Machine-learning estimates, not calculations

InGaO3(11-20) grown on Pb2ZrTiO6(110) [perovskite (100)] by ML-estimated r2SCAN+rVV10 -> work of interfacial separation 2.03 J/m^2
Cmcm V2B3(111) on P-3m1 Ag2BaS2(0001) by ML-estimated r2SCAN+rVV10 (remark: this method failed a lab check: work of separation) -> work of interfacial separation 1.42 J/m^2